Estimated by a model fitted to DFT

[estimated r2SCAN] gallium phosphide, vacancy-mediated Ni diffusion on the Ga sublattice, q = -2: migration barrier = 2.19 eV